None of the values below was calculated or measured; each is a machine-learned estimate of what the named method would yield. Some random noise has been added.

For O-site H adjacent to a S interstitial in zircon-type ZrSiO₄, the pairing energy (positive = bound) for neutral defects expected from surrogate HSE06 is 3.9 eV.
The short answer is that the surrogate r²SCAN interfacial segregation energy (energy at the preferred interface site, taking the semiconductor interior as zero) for an extra B atom between lattice sites at the interface of SiGe(001) with an overlayer of Ca₅Ge₃ (remark: an idealized interface) is about -3.05 eV.
What does surrogate r2SCAN+rVV10 give for the relaxed film-substrate work of separation of Os(0001) on W-terminated WC(0001) with 0.38 ML of Si trapped beneath the film (remark: this method has passed no lab check, and failed one on pairs that react)? 3.66 J/m^2.
Using surrogate r²SCAN, we find that the segregation energy (final minus initial energy as the dopant leaves the semiconductor interior for the best interface site) for a single B interstitial at the junction of CaGe and Si(001) (remark: an idealized interface) is -2.5 eV.
The surrogate r2SCAN+rVV10 relaxed film-substrate work of separation for the RuAl(110)/MoB₂(101̄4) junction incorporating 4.3 O atoms per square nanometre (remark: this method has passed no lab check, and failed one on pairs that react) is 2.8 J/m^2.
We report the surrogate HSE06 binding energy Eb (neutral pair from neutral constituents, positive means attraction) for a pair made of N in an interstitial position and O on the Ge site in zinc-blende Si0.5Ge0.5 (an ordered alloy) as 2.8 eV.
Property: solute segregation energy (energy with the dopant at its preferred interface site less that with it in the semiconductor); system: Be substituting for Si at the interface of Si(110) with an overlayer of NbGe₂ (CrSi2 type) (remark: an idealized interface); surrogate r²SCAN value: about -1.9 eV.
Entry for one Ru atom in an interstitial position sitting between the Sb (arsenic type) film and the Si(111) surface (remark: an idealized interface): surrogate r²SCAN segregation energy (dopant energy at the best interface site minus that inside the semiconductor) = -1.2 eV.
The bulk-to-interface transfer energy (dopant energy at the best interface site minus that in the semiconductor) for Ti at an interstitial site in the interfacial region of YAs/Si(001) (remark: an idealized interface), according to surrogate r²SCAN, is -1.0 eV.
For the Ga_Ge substitutional defect at the interface of Ge(111) with an overlayer of Zr₂Si (relaxed from COD 2310931) (remark: an idealized interface), the surrogate r²SCAN minimum segregation energy (interface minus semiconductor interior, at the most favourable site) is -0.6 eV.
For the Zn(0001)/AlF₃(112̄0) boundary decorated with 3.6 atoms/nm² of Al (remark: this method failed a lab check: a work of adhesion's change between two substrates), the relaxed separation work expected from surrogate r2SCAN+rVV10 is about 0.2 J/m^2.
At the surrogate r²SCAN level, the segregation energy (dopant energy at the best interface site minus that inside the semiconductor) for an interstitial Ni atom at the interface that Si(111) forms with Ni₃Ge (remark: an idealized interface) is -0.95 eV.
For the interfacial work of separation for Cu(001) deposited over Cl at 12.9 atoms per nm² on HfSiO₄(101) (remark: not checked against measurements), the surrogate r²SCAN value is about 0.1 J/m^2.
Result for the interface between Ag(001) and polar orthorhombic hafnia-structured HfO₂(210) containing F at a coverage of 0.64 ML (remark: not checked against measurements), surrogate r²SCAN level, work of separation after relaxation: 1.4 J/m^2.
For reference, the surrogate r²SCAN segregation energy per atom (most stable interface position minus a position inside the semiconductor) for a substitutional In atom at an interface site in the Y₃Si₅/Ge(111) stack (remark: an idealized interface) is -0.11 eV.
